ML-r²SCAN gives amorphous Al₂₅.₃Si₆.₂Ta₅.₁O₆₃.₃ (remark: a learned potential made the glass) a formation energy of -3.05 eV per atom.
ML-r²SCAN gives La₆Co₂Cu intermetallic [P3m1] an estimated energy band gap of 0.00 eV.
ML-r²SCAN predicts that BaSr2(O2)3 [P-1] has a m_e* of 1.01 m0.
ML-HSE06 gives Li₈Mg₂BeZnO₈ [P1̄] an estimated energy band gap of 5.65 eV.
ML-r²SCAN gives Ag₂Pd₃Pt₁₈Au intermetallic [P4/mmm] an estimated energy band gap of 0.00 eV.
ML-r²SCAN+rVV10 with HSE06 band edges predicts that Ag(111) on CaWO₄(001) has a Schottky barrier height for electrons of 1.13 eV.
ML-r²SCAN predicts that a (001)-oriented surface of scandium beryllium silicide (Sc₂BeSi) [P2₁/m] has a workfunction of 2.75 eV.
ML-r²SCAN+rVV10 predicts that Li2BaGeTe4 [I-42m] has a heat of formation of -1.03 eV per atom.
ML-r²SCAN+rVV10 predicts that sodium copper aluminum telluride (NaCuAl₂Te₄) [I4̄2m] has a m_e* of 0.230 m0.
ML-r²SCAN+rVV10 gives CuPd(110) on YAlO₃(001) (remark: this method failed a lab check) a work of separation W_sep of 1.46 J/m2.
ML-HSE06 predicts that FeGeF₇ [P2₁/c] has an estimated energy band gap of 5.06 eV.
ML-r²SCAN+rVV10 gives monolayer InSe on In(001) an energy per unit area to separate the interface into unrelaxed slabs of 0.32 J/m2.
ML-r²SCAN and HSE06 predicts that lithium samarium lutetium oxide (Li₂SmLuO₅) [P1̄] has a total (electronic + ionic) dielectric constant of 14.3.
ML-r²SCAN+rVV10 predicts that Fd3̄m LaNi₂(110)/Pm3̄m LaMg(111) (remark: this method failed a lab check) has a work of separation W_sep of 2.49 J/m2.
ML-r²SCAN predicts that amorphous Hf₁₅.₈Si₁₁.₆Zr₄.₁Sr₂.₇O₆₅.₈ (remark: a learned potential made the glass) has an ε_s of 12.3.
ML-r²SCAN predicts that Zn₄GaAlAs₂O₄ [C2] has a bulk elastic modulus of 104 GPa.
an ML model of a dielectric-dependent hybrid+SOC gives the NaTaO₃/Sr₀.₅Pb₀.₅Sn₀.₇₅Ge₀.₂₅O₃ heterojunction on a (001) LaAl₀.₅Y₀.₅O₃ substrate (remark: this method failed a lab check) an electron barrier from the first layer into the second layer of -0.55 eV.
ML-r²SCAN predicts that amorphous Si₂₁.₆La₇.₁Al₅.₃Zr₁.₄O₆₄.₆ (remark: a learned potential made the glass) has an ε_s of 8.5.
ML-r²SCAN+rVV10 with HSE06 band edges gives the Fm3̄m LiBr(110)/Cmcm CaPtO₃(010) heterojunction a hole barrier from the film into the substrate of -0.67 eV.
ML-r²SCAN+rVV10 predicts that a (001)-oriented surface of Sb₄O₄BrF₃ [P2₁/m] has an ionisation energy of 6.74 eV.
ML-r²SCAN gives ErZn12 on AlGaAs2(001) an interfacial energy σ of 0.60 J/m2.
ML-r²SCAN gives the (101) surface of Ba2Sr6In [Pm] a specific surface energy of 0.37 J/m2.
ML-r²SCAN+U and HSE06 predicts that Mn2ZrSnO6 [R3] has a total (electronic + ionic) dielectric constant of 17.8.
ML-r²SCAN gives amorphous Si78Al22 oxynitride with 11% N (remark: a learned potential made the glass) an estimated gap with tail states of 4.23 eV.
ML-HSE06+SOC predicts that In0.5Ga0.5As/In0.6875Ga0.3125As0.625Sb0.375 on AlAs0.25Sb0.75(001) (remark: this method failed a lab check) has a hole barrier from the first layer into the second layer of -0.26 eV.
ML-r²SCAN+rVV10 with HSE06 band edges predicts that a P6/mmm NdGa₂(101̄2) contact to Fdd2 Ba₃P₄(100) (remark: this method failed a lab check; 4f levels left out) has a Schottky barrier height for electrons of 0.23 eV.
ML-r²SCAN gives aluminum arsenide (AlAs₂) [Pnma] (temperature: 300) an average lattice thermal conductivity κ_L at 300 K without isotope scattering (Boltzmann transport equation, r2SCAN) of 16.5 W m-1 K-1.
ML-r²SCAN+rVV10 gives B3H7Se [P3m1] a m_h of 3.16 m0.
ML-r²SCAN+rVV10 predicts that Fd3̄m Fe₃O₄(100)/Aea2 Si₂CN₄(100) (remark: this method failed a lab check) has a work of separation W_sep of 1.58 J/m2.
ML-HSE06 gives a nitrogen dopant on an oxygen site in Ca₂Ge₃O₈ [C2/m] (remark: further charges may be stable) a (0/-) defect level above the top of the valence band of 2.04 eV.
ML-r²SCAN predicts that a (512̄)-oriented surface of yttrium gallium hafnium carbide (Y₂GaHf₃C₃) [Cm] has a workfunction of 3.40 eV.
ML-r²SCAN+rVV10 with HSE06 band edges gives single-layer SnS₂ supported on Mo(100) (remark: this method failed a lab check) a Schottky barrier height for electrons of 0.69 eV.